B solute in Co at 750 K
functional: ML-r2SCAN
free energy of segregation to grain boundaries: -1.44 eV

Cl solute in Co at 550 K
functional: ML-r2SCAN
free energy of segregation to grain boundaries: -1.25 eV

Re in W at 800 K
functional: ML-r2SCAN
free energy of segregation to grain boundaries: -0.54 eV

Ga solute in W at 700 K
functional: ML-r2SCAN
free energy of segregation to grain boundaries: -0.99 eV